Surrogate-model predictions

ML-estimated r2SCAN+rVV10 gives the hexagonal Pt2B (10-10)/C15 YNi2 (111) interface a work of separation of 3.79 J m⁻². ML-estimated r2SCAN+rVV10 gives the trigonal Rb2PtC2 (10-10)/tetragonal WO3 (001) interface a work of separation of 0.83 J m⁻². ML-estimated r2SCAN+rVV10 predicts that the bcc W (110)/monoclinic MgGeO3 (11-1) interface (remark: this method failed a lab check: work of separation) has a work of separation of 2.01 J m⁻². ML-estimated r2SCAN+rVV10 gives Pbcn V2C(110) on P-4m2 InGaSb2(100) [zincblende (110)] (remark: this method failed a lab check: work of separation) a work of separation of 3.25 J m⁻². ML-estimated r2SCAN+rVV10 predicts that the tetragonal Ta5Si3 (110)/hexagonal Pd2Si (11-21) interface has a work of separation of 3.91 J m⁻². ML-estimated r2SCAN+rVV10 gives the hexagonal LaGa2 (10-12)/hexagonal Mn5Ge3 (10-10) interface a work of separation of 2.08 J m⁻². ML-estimated r2SCAN+rVV10 gives the hexagonal YB2 (10-10)/fluorite CaF2 (110) interface (remark: this method failed a lab check: work of separation) a work of separation of 1.3 J m⁻². ML-estimated r2SCAN+rVV10 predicts that the cubic LuMg (100)/tetragonal Hf2Si (211) interface has a work of separation of 2.7 J m⁻². ML-estimated r2SCAN+rVV10 gives a Zr (0001) coating on B-ended aluminium diboride-structured NbB2 (0001) (remark: this method has passed no lab check, and failed one on pairs that react) a work of separation of 7.1 J m⁻². ML-estimated r2SCAN+rVV10 gives the fcc Pb (100)/cubic Rb2TeCl6 (100) interface (remark: this method failed a lab check: work of separation) a work of separation of 0.19 J m⁻². ML-estimated r2SCAN+rVV10 predicts that the cubic CoSi (100)/hexagonal AuSn (10-11) interface has a work of separation of 2.01 J m⁻². ML-estimated r2SCAN+rVV10 predicts that a Sc (0001) coating on ζ-Fe2N-structured Mo2C (110) (remark: this method has passed no lab check, and failed one on pairs that react) has a work of separation of 4.02 J m⁻². ML-estimated r2SCAN+rVV10 predicts that the monoclinic Pt6Si5 (001)/tetragonal Sn (100) interface has a work of separation of 1.98 J m⁻². ML-estimated r2SCAN+rVV10 gives the fcc Rh (111)/monoclinic In2Ge2O7 (010) interface (remark: this method failed a lab check: work of separation) a work of separation of 1.61 J m⁻². ML-estimated r2SCAN+rVV10 gives P4/nmm CaHI(001) on I4/mmm Sr3Ti2O7(001) a work of separation of 0.34 J m⁻². ML-estimated r2SCAN+rVV10 gives the orthorhombic Pt2Ge3 (100)/orthorhombic AgCu2PS4 (110) interface (remark: this method failed a lab check: work of separation) a work of separation of 1.13 J m⁻².